Estimates, from a fitted model

For each compound: ML-estimated bandgap [eV]; ML-estimated Debye temperature Θ_D [kelvins]; ML-estimated incompressibility [GPa]; ML-estimated formation enthalpy per atom [eV atom⁻¹]; ML-estimated volume per atom V₀ [Å³]
rhombohedral SrV2Sb2O11 (space group R-3m) | 2.3 385 64 -2.2 14.3
Ba2Nd0.02Ce0.98PtO6 | 2.3 326 131 -2.7 14.9
Rb0.03K0.97V2I3O13 | 2.3 271 33.2 -1.2 15.3
GaBiSCl4 | 2.9 164 18.4 -1.1 28
tetragonal Yb2MnGe2S6O (space group P-421m) | 2.0 268 62 -1.4 21
Tl2GeS3 | 2.1 145 20.7 -0.44 27
Ba3Sr2Zr2Se2S7 | 1.9 256 53 -2.2 28
holmium(III) selenide (Ho2Se3) | 2.0 228 60 -2.1 27
Ga2Se6Zn3 | 2.4 253 49.8 -0.8 23
LuCuTe2 | 0.9 186 46.6 -1.0 27
In0.06Sb1.94FeS4 | 0.9 239 35.6 -0.38 22
Sr(CaN)2 | 2.4 381 69 -0.9 19.0
Ge0.9Si0.1O2 | 5.1 415 63 -2.1 12.8
LiF0.85Cl0.15 | 10.6 616 58 -3.0 9.9
Cs2NaY0.5Sc0.5I6 | 3.3 120 12.9 -1.7 44
Sn0.84Ni0.16O2 | 3.2 530 205 -1.8 11.4
Fe1.2Zn0.8SiO4 (space group Pnma) | 3.5 517 138 -2.3 10.9
Sr2Ta4GeS10 | 0.8 267 68 -1.4 21
Li0.89Zn0.11Ge1.5Ga0.5N3 | 3.6 628 144 -0.56 11.2
Sr6GeBiB3S14 | 2.5 257 40.0 -1.4 23
Co0.46Zn0.54O | 2.8 464 170 -1.6 10.4
KTbSe2 | 3.0 236 39.2 -2.0 29
trigonal TlZnAs3S6 (space group P31c) | 2.1 196 22.0 -0.35 24
Sb2AuS4Cl | 1.7 177 25.9 -0.28 24
CsCd4Ga5Se12 | 2.3 193 31.7 -0.8 27
RbYO2 | 5.6 400 86 -3.0 17.0
Tm(AlS2)3 | 3.0 345 55 -1.6 21
monoclinic NaGe2P3 (space group C2/c) | 1.7 308 40.8 -0.25 22
Mg2Si0.92Sn0.08Se4 | 2.6 274 48.6 -1.1 23
RbGd(SO4)2 | 6.6 336 49.5 -2.4 13.8
GdN0.95C0.05 | 1.2 425 165 -1.7 15.4
Cu(CAl)2 | 1.7 594 144 -0.08 11.4